| Formula | Symmetry | Theory | Remark | Result |
|---|---|---|---|---|
| CdO8P2Zn2 | P-1, triclinic | ML-r²SCAN+rVV10 | - | hole mass 3.5 m_e |
| a-Sn-Hf-W-O (cation ratio Sn:Hf:W = 61:35:4) | - | ML-r²SCAN | a learned potential made the glass | static dielectric constant 15.8 |